# A fitted model's guesses for materials that may not exist

ML-r2SCAN run on Cd2GaGeN (space group #11), neutral V_{N}, N-rich finished: formation energy = 1.0 eV
ML-r2SCAN run on Hf6N5O (space group #12), neutral V_{N}, N-rich finished: formation energy = 3.3 eV